Machine-learning estimates for materials that may not exist (not calculations)

an ML model of a learned potential run on amorphous Si70Al27Ti3 oxynitride with 26% N finished: ρ_mass = 2.62 g cm⁻³
ML-HSE06 run on Ag2Co(SeO3)2 (C2/m) finished: high-frequency dielectric constant = 3.92